Values estimated by a neural network for materials that may not exist (not calculations).

[ML-r²SCAN+rVV10] rhombohedral Sb(0001)/orthorhombic Cu2SnTe3(101) stack (remark: this method failed a lab check): separation work = 0.4 J/m2
[ML-r²SCAN+U+rVV10 on a learned potential's paths] Tl2Fe2Cl7 (Cm, no. 8), migration of the Cl vacancy, ion charge: -1, path: the easiest: diffusion energy barrier = 0.4 eV